Wherever a method is named below, the value is a machine-learned estimate of what it would give, not a calculation or measurement. Some random noise has been added.

Question: For Si3N4 (P63/m) containing substitutional C on the Si site and an extra Sc atom between lattice sites as nearest neighbours, what is the neutral binding energy (referenced to the two isolated neutral defects, positive if pairing is favoured) in ML-predicted HSE06? Answer: 1.7 eV.
Within the ML-predicted r2SCAN approximation, the interface segregation energy for the Au interstitial at the SiGe(001) face beneath a layer of In (remark: an idealized interface) takes the value about -3.5 eV.
For the complex binding energy (sum of the two neutral formation energies minus that of the neutral pair) of an extra Hf atom between lattice sites and a single Li atom replacing Ge on neighbouring sites in Ge (Fd-3m), ML-predicted HSE06 yields 2.7 eV.
Within ML-predicted HSE06, the binding energy (cost of moving the two defects far apart, all species neutral) for Nb at an interstitial site adjacent to substitutional Se on the Si site in Si comes to about 0.9 eV.
Note that the ML-predicted HSE06 neutral complex binding energy for the nearest-neighbour configuration of the C-on-Cd substitution and a single Te vacancy in zinc-blende CdTe is 0.93 eV.
At the ML-predicted r2SCAN level, the interface segregation energy for Nb at an interstitial site at the Si(001) face beneath a layer of Zr2Ag (remark: an idealized interface) is about -2.0 eV.
For reference, the ML-predicted HSE06 binding energy (separated minus paired, all defects neutral) for the nearest-neighbour configuration of one Zn atom in place of a host Cu atom and the Te_O substitutional defect in cuprite Cu2O is 0.0 eV.
Our ML-predicted r2SCAN estimate of the interfacial segregation energy (energy at the preferred interface site, taking the semiconductor interior as zero) for the Cl interstitial at the amorphous Zr0.6Tm0.4O1.54N0.17/Si(001) interface (remark: an idealized interface; a learned potential made the glass) is -3.8 eV.
Question: For the Tl(0001)/antifluorite-type Na2O(111) boundary decorated with 1.22 ML of C (remark: this method failed a lab check: a work of adhesion's change between two substrates), what is the work of separation in ML-predicted r2SCAN+rVV10? Answer: 0.4 J/m2.
When a single Cl interstitial directly beside an extra O atom between lattice sites in CdTe is treated with ML-predicted HSE06, the binding energy (neutral pair relative to its separate neutral parts, positive if bound) is about 0.9 eV.
ML-predicted HSE06 predicts the association energy (energy released on pairing, with all species neutral) for the first-neighbour pair formed by an interstitial O atom and C occupying one Ge site in germanium to be about 0.5 eV.
Density functional theory with ML-predicted r2SCAN puts the work of adhesion (energy per area to part the interface into relaxed surfaces, leaving the impurity where the energy is lower) for the Bi(0001)-on-wurtzite-type AlN(10-10) interface carrying a sheet density of 8.3e14 C atoms per cm² (remark: not checked against measurements) at 0.6 J/m².
With ML-predicted HSE06, the pair binding strength (energy by which the neutral pair lies below its separate neutral constituents) for S on the O sublattice as a nearest neighbour of Br at a site normally held by O in anatase TiO2 is about 0.5 eV.
Here the interfacial dopant segregation energy for an interface between Mg and Ge(001) containing interstitial Ta (remark: an idealized interface) is given by ML-predicted r2SCAN as -2.2 eV.
What does ML-predicted r2SCAN give for the interfacial dopant segregation energy of one vanadium atom in an interstitial position sitting between the Sr (fcc) film and the Si(110) surface (remark: an idealized interface)? about -1.63 eV.
